Estimates, from a fitted model

Columns: ML-estimated volume per atom [Å³/atom]; ML-estimated linear thermal expansion coefficient [10⁻⁶/K]; ML-estimated Young's modulus [GPa]; ML-estimated shear modulus [gigapascals]
Sr4Pb3, 36.7, 19.6, 41, 16.5
Cr2Ni3Ge3O12, 10.15, 7.9, 220, 86
SrSGe3, 22.6, 15.2, 74, 29.8
GaBiSe3, 27.2, 11.0, 41, 15.5
La2ZnCdSe5, 25.8, 12.9, 65, 25.1
Cs2SeO3, 24.1, 33.5, 25, 9.8
C2/m KFeH4C4O10, 11.86, 19.5, 38, 14.8
P-1 Sb2Se2O12F21, 14.85, 30.5, 17, 6.6